Estimates, from a fitted model

Columns: ML-estimated thermal conductivity [W/(m K)]; ML-estimated microhardness [gigapascals]; ML-estimated formation enthalpy [eV/at.]; ML-estimated melting point [K]
SbSeSm is 9.4 2.5 -1.54 1778
BiSbF8 is 1.04 1.7 -2.32 660
Rb0.9Na0.1CeSe2 is 1.25 1.5 -2.01 1616
BiCsMg is 1.97 1.3 -0.57 1022
In1.1Ga0.9HgSe4 (I-4, #82) is 1.03 1.8 -0.58 1129